Estimated by a model fitted to DFT

| crystal | functional | W_sep [J/m²] |
|---|---|---|
| NiGe(101) on FeNi(101) | ML-estimated r2SCAN+rVV10 | 3.49 |
| Ba2MgWO6(100) on GaP(100) | ML-estimated r2SCAN+rVV10 | 1.54 |